- (0001)-oriented Bi1 Ca2 N1 surface (R$\bar{3}$m, no. 166): ML-r2SCAN meta-GGA energy of adsorption of CH$_{3}$ (r²SCAN meta-GGA) 0.14 eV
- (11$\bar{3}$)-oriented Ag2 Al3 Mg1 surface (C2/m, no. 12): ML-r2SCAN meta-GGA energy of adsorption of SH (r²SCAN meta-GGA) -1.26 eV